Estimates, from a fitted model

For each compound: ML-estimated Debye temperature [K]; ML-estimated melting point [K]; ML-estimated thermal conductivity [W m⁻¹ K⁻¹]
Hf$_{5}$Ge$_{3}$Pd: 307 2300 7.9
AgZrAs$_{2}$: 292 1400 9
Tm$_{1.62}$Gd$_{0.38}$Ni$_{0.93}$Si$_{2.93}$: 392 1800 12
Mn$_{0.92}$Ag$_{0.08}$PtSi (Pnma, #62): 306 1400 6.4
LiFeSbO4F: 493 1300 4.3
GeRhSb: 339 1300 9
Nd$_{0.6231}$B$_{0.3069}$Te$_{2}$: 188 1300 7.4
RhSn$_{2}$Eu: 200 1400 13
Na3Cd2SbO6: 409 1600 3.0
CePd3Ru4O12: 447 1600 6.1
RhNiBa$_{3}$O$_{6}$: 293 1600 1.8
C2/c La2Te3O12: 358 1500 2.9
In$_{5}$CuEu: 198 870 30
Ti$_{5}$Na$_{4}$S$_{12}$: 300 1200 1.2
Re0.7Mo0.3: 357 2700 19
ZrAs$_{1.4}$Se$_{0.4}$S$_{0.1}$: 355 1700 3.5